Values estimated by a neural network for real and hypothetical materials (not first-principles results)

Rb2CdCr4O14·2H2O (P-1) by ML-r2SCAN meta-GGA → static dielectric constant 6.21
NaAgGeO3 (C2) by ML-r2SCANh → static dielectric constant 7.2